The numbers that follow are not calculations or measurements: all are machine-learned estimates of what the specified method would give. Some random noise has been added.

As for the interface between TiAl(101) and IrO2(100) (rutile structure) containing 1.4 atoms/nm² of nitrogen (remark: this method has passed no lab check, and failed one on pairs that react), the relaxed film-substrate work of separation with surrogate r2SCAN+rVV10 comes out at 5.78 J m⁻².
Based on surrogate r2SCAN, the work of separation (relaxed separated slabs minus the joined interface, per unit area, with the impurity on its preferred side) for a layer of TiN(001) on a substrate of OsO2(110) (rutile structure) with chlorine at 10.0 atoms per nm² sandwiched between them (remark: not checked against measurements) is estimated at about 0.07 J m⁻².
Note on the Ga(010)/TiSi(001) (FeB structure) junction incorporating nitrogen at 7.6 atoms per nm² (remark: this method has passed no lab check, and failed one on pairs that react): separation energy per unit area (after relaxation, impurity kept on the side that minimizes the energy) with surrogate r2SCAN+rVV10 is 1.26 J m⁻².
At the surrogate r2SCAN level, the work of separation (relaxed, with the impurity staying on whichever surface gives the lower energy) for Cu(001) deposited over hydrogen impurities at 4.1e14 cm⁻² on Mo2C(111) (ζ-Fe2N structure) (remark: not checked against measurements) is 2.2 J m⁻².
We report the surrogate r2SCAN relaxed work of separation (impurity left on the energetically preferred surface) for the interface between NiAl(110) and TiO2-terminated SrTiO3(001) (cubic perovskite structure) containing 11.0 sulfur atoms per square nanometre (remark: not checked against measurements) as 0.02 J m⁻².
At the surrogate r2SCAN level, the relaxed separation work (lower of the values for leaving the impurity on the film or on the substrate) for Ga(010) on ZrC(001) (rock salt structure) with phosphorus at 8.0 atoms per nm² between them (remark: not checked against measurements) is 0.51 J m⁻².
Turning to an interface holding chlorine at 9.6 atoms per nm² between Rh(001) and In2O3(110) (bixbyite structure) (remark: not checked against measurements), the surrogate r2SCAN film-substrate work of separation (including relaxation, with the impurity remaining on the surface where it is more stable) amounts to 0.28 J m⁻².
Based on surrogate r2SCAN+rVV10, the interfacial work of separation for Cu(001) on Sr-terminated SrMoO3(001) (cubic perovskite structure) with hydrogen impurities at 8.9e14 cm⁻² between them (remark: this method has passed no lab check, and failed one on pairs that react) is estimated at about 1.1 J m⁻².
Based on surrogate r2SCAN+rVV10, the work of adhesion (energy per area to part the interface into relaxed surfaces, leaving the impurity where the energy is lower) for the Sn(100)-on-ZrSiO4(101) (zircon structure) interface carrying a sheet density of 7.4e14 oxygen atoms per cm² (remark: this method failed a lab check: a work of adhesion's change between two substrates) is estimated at 1.1 J m⁻².
The surrogate r2SCAN result for the relaxed separation energy per unit area of an overlayer of CuPd(110) on In2O3(110) (bixbyite structure) with 1.1e15 boron atoms per square centimetre at the buried interface (remark: not checked against measurements) is about 2.0 J m⁻².
Applied to a layer of Al(111) on a substrate of B-terminated TaB2(0001) (aluminium diboride structure) with magnesium at 8.7 atoms per nm² sandwiched between them (remark: not checked against measurements), surrogate r2SCAN gives the work of adhesion (energy per area to part the interface into relaxed surfaces, leaving the impurity where the energy is lower) as 1.4 J m⁻².
Surrogate r2SCAN+rVV10 puts the relaxed separation work (lower of the values for leaving the impurity on the film or on the substrate) for Au(001)/VN(110) (rock salt structure) with manganese at a coverage of 1.33 ML between film and substrate (remark: this method has passed no lab check, and failed one on pairs that react) at 4.1 J m⁻².
